Within ML-DFT-r2SCAN, ScHf3N5 (P21/m) is found to have a mean electron mass of 0.50 m_e.
Within ML-DFT-r2SCAN, Be₂CN₄Si₃ (Cmc2₁, No. 36) is found to have a mean electron mass of 0.52 m_e.
Within ML-DFT-r2SCAN, Gd₂Ge₂O₇ (P1, No. 1) is found to have a mean electron mass of 0.50 m_e.
O₈Th₃Zr (Pm3̄m, No. 221) was studied in ML-DFT-r2SCAN, where its mean electron mass equals 1.24 m_e.
K3NaW2O8 (P-3m1) was studied in ML-DFT-r2SCAN, where its mean electron mass equals 1.79 m_e.
AgGe₂LaS₆ (C2/c, No. 15) was studied in ML-DFT-r2SCAN, where its mean electron mass equals 0.95 m_e.
Within ML-r2SCAN+U+rVV10, LiFeBr4 (Pm) is found to have a mean electron mass of 23.1 m_e.
C₁₄H₁₀SiN₆S₂ (P1̄, No. 2) was studied in ML-r2SCAN+rVV10, where its mean electron mass equals 5.4 m_e.
Cl₅InMn (Immm, No. 71) was studied in ML-r2SCAN+U, where its mean electron mass equals 0.60 m_e.
Within ML-DFT-r2SCAN, ordered Ga₀.₂₅Al₀.₇₅BiO₃ (R32, No. 155) is found to have a mean electron mass of 0.60 m_e.
Within ML-r2SCAN+rVV10, Cl₄OsSc₄ (C2/c, No. 15) is found to have a mean electron mass of 4.1 m_e.
Rb3AcTa2O8 (P2/c) was studied in ML-r2SCAN+rVV10, where its mean electron mass equals 0.55 m_e.
Within ML-DFT-r2SCAN, Ge₃O₉Sb₂ (P6₃/m, No. 176) is found to have a mean electron mass of 1.05 m_e.
Within ML-DFT-r2SCAN, FeO₄Pu (Cmmm, No. 65) is found to have a mean electron mass of 2.9 m_e.
As₁₀Be₄Ge₂HgSn₂ (P2₁/c, No. 14) was studied in ML-DFT-r2SCAN, where its mean electron mass equals 0.32 m_e.
Within ML-DFT-r2SCAN, ClDyMoO₄ (P1̄, No. 2) is found to have a mean electron mass of 1.85 m_e.